Estimates, from a fitted model

For each compound: ML-estimated energy gap [electron-volts]; ML-estimated formation energy [eV atom⁻¹]
Ca0.04Ba1.772H2.618Br 3.1 -1.21
YHo2FO4 5.9 -4.02
IrPSn 0.70 -0.53
S0.75Te0.25 [R-3] 1.9 0.00
Co0.75Ni0.25Te9 0.52 -0.04
ZnAsAlSe 2.5 -0.75
Ca4OBr6 6.1 -2.54
ScVS0.4O3.6 2.4 -2.91